Output of a DFT surrogate for known or invented materials (not simulated directly).

Q: What does ML-r²SCAN give for TiAl₂V₃Ru₄Rh₂ [Cmmm]?
A: The shear modulus of elasticity is 120 GPa.

Task: estimate the ML-r2SCAN+D4 result for Lu₂PtC [P3̄m1].
Answer: shear modulus of elasticity 53 GPa

Task: estimate the ML-r²SCAN result for ZrCu₄Ag [F4̄3m].
Answer: shear modulus of elasticity 68 GPa

Task: estimate the ML-r2SCAN+D4 result for Rb₂Na₂SiO₄ [Pbca].
Answer: shear modulus of elasticity 23 GPa

Q: What does ML-r2SCAN+rVV10 give for FeH₁₇C₁₃O₅ [C2]?
A: The shear modulus of elasticity is 7 GPa.

Task: estimate the ML-r2SCAN+rVV10 result for NiCoTaTe2 [Pnma].
Answer: shear modulus of elasticity 27 GPa

Task: estimate the ML-r2SCAN+rVV10 result for Hg₂CdBeS₄ [Pmn2₁].
Answer: shear modulus of elasticity 22 GPa

Q: What does ML-r²SCAN give for Sc2Ga4CoCu13Ni15 [Cm]?
A: The shear modulus of elasticity is 65 GPa.